{"formula": "amorphous aluminum silicon phosphorus oxide (Al0.42Si0.3P0.28O1.93)", "xc": "ML-r2SCAN+rVV10", "remark": "a learned potential made the glass", "E-modulus [GPa]": 73}
{"formula": "Ga2RaSb2Se7", "sg": "R32", "xc": "ML-HSE06", "predicted bandgap energy [eV]": 2.21}
{"formula": "Ca3Ga2N4", "sg": "C2/c", "case": "Ca and Ga on each other's sites, charge: 0", "xc": "ML-r2SCAN", "close anti-site pair energy [eV]": 3.39}
{"formula": "Ti2SeNCl2", "sg": "I4/mmm", "xc": "ML-r2SCAN+D4", "modulus of rigidity (G) [GPa]": 26.8}
{"formula": "ML MoTe2 supported on Pd(111)", "xc": "ML-r2SCAN+rVV10 with HSE06 band edges", "remark": "this method failed a lab check", "φBn [eV]": 0.87}
{"formula": "amorphous Ta0.7Sc0.3O2.2 on Si", "xc": "ML-r2SCAN with hybrid band edges", "remark": "a learned potential made the glass; this method failed a lab check", "electron injection barrier [eV]": 0.83}
{"formula": "O6SbSi3", "sg": "R-3", "case": "neutral O vacancy (VO), under oxygen-rich conditions", "xc": "ML-r2SCAN", "energy of formation [eV]": 5.41}
{"formula": "amorphous germanium gallium indium oxide (Ge0.4Ga0.39In0.21O1.7)", "xc": "ML-r2SCAN", "remark": "a learned potential made the glass", "static dielectric constant": 10.8}
{"formula": "Pb(001)/Sr-terminated SrHfO3(010) stack", "xc": "ML-r2SCAN+rVV10 with HSE06 band edges", "φBn [eV]": 2.82}
{"formula": "CsScSeTe", "sg": "P-3m1", "xc": "ML-r2SCAN", "E_f [eV/atom]": -1.64}
{"formula": "CoC2N2S2 homobilayer", "xc": "ML-r2SCAN+rVV10", "remark": "this method failed a lab check", "W_sep [J m⁻²]": 0.219}
{"formula": "Pd3B on SiGe(110)", "xc": "ML-r2SCAN", "energy per unit interface area [J m⁻²]": -0.31}
{"formula": "Hf2Ru3Sb2", "sg": "R3m", "xc": "ML-r2SCAN", "electron effective mass [m0]": 1.77}
{"formula": "amorphous aluminum tin niobium oxide (Al0.43Sn0.39Nb0.18O1.875)", "xc": "ML-r2SCAN+rVV10", "remark": "a learned potential made the glass", "formation energy relative to the pure elements [eV/atom]": -2.53}
{"formula": "AsGa2Pd10RbSb12", "sg": "R-3", "xc": "ML-r2SCAN", "E_f [eV/atom]": -0.38}
{"formula": "Al0.25Ga0.75As0.5625Sb0.4375/GaAs interface, coherently strained to (110)-oriented AlAs", "xc": "ML-HSE06 + spin-orbit coupling", "remark": "this method failed a lab check", "CBM of GaAs relative to Al0.25Ga0.75As0.5625Sb0.4375 [eV]": -0.15}